Machine-learning estimates, not calculations

[ML-predicted r²SCAN+rVV10] P63/mmc PtSn(10-10) on I-42d AgAlS2(110) (remark: this method failed a lab check: work of separation): work of separation per unit area = 0.75 J m⁻²
[ML-predicted r²SCAN+rVV10] TiO(201) deposited on PtCoO2(01-12): work of separation per unit area = 3 J m⁻²
[ML-predicted r²SCAN+rVV10] TiAl3(112) deposited on MgSb2O6(001) (remark: this method failed a lab check: work of separation): work of separation per unit area = 4.28 J m⁻²
[ML-predicted r²SCAN+rVV10] ScS(100) deposited on CuCl(100) (remark: this method failed a lab check: work of separation): work of separation per unit area = 1.07 J m⁻²